Learned estimates of DFT results for known or invented materials (not first-principles results)

We ran ML-HSE06 on Na(S2)2 (space group #127) and found that its estimated energy gap is 2.08 eV.

We ran ML-HSE06 on WP2O7 (space group #14) and found that its estimated energy gap is 1.89 eV.

When Cu8GeS6 (space group Pmn21) is calculated with ML-HSE06, the estimated energy gap is 1.68 eV.

We ran ML-HSE06+D3 on CdBe3Se4 (space group #160) and found that its estimated energy gap is 2.65 eV.

When MgZnP2 (space group #164) is calculated with ML-HSE06, the estimated energy gap is 0.44 eV.

We ran ML-DD-r2SCANH with spin-orbit coupling on RbHg4InGa4Se6S6 (space group #1) and found that its estimated energy gap is 2.26 eV.

We ran ML-GW (G0W0@r2SCAN) on Na2WO2F4 (space group #60) and found that its estimated energy gap is 7.93 eV.

When FeSbS (space group #198) is calculated with ML-HSE06, the estimated energy gap is 0.69 eV.

We ran ML-G0W0 with spin-orbit coupling on ScSbTe3 (space group R3m) and found that its estimated energy gap is 0.88 eV.

When PaO(AsO4) (space group #19) is calculated with ML-HSE06, the estimated energy gap is 5.13 eV.

We ran ML-HSE06 on Mg4InSbPo4 (space group #8) and found that its estimated energy gap is 1.26 eV.

We ran ML-HSE06 on Sn2Bi2TeSe (space group #8) and found that its estimated energy gap is 0.00 eV.

We ran ML-HSE06 with spin-orbit coupling on LaIr2Ga3 (space group #63) and found that its estimated energy gap is 0.00 eV.

When Na4W11Si18 (space group I4/mmm) is calculated with ML-HSE06, the estimated energy gap is 0.00 eV.

We ran ML-HSE06 on Cs10K3LiAg2Br16 (space group #63) and found that its estimated energy gap is 4.43 eV.

When KRhGeSe2S2 (space group #146) is calculated with ML-HSE06, the estimated energy gap is 2.07 eV.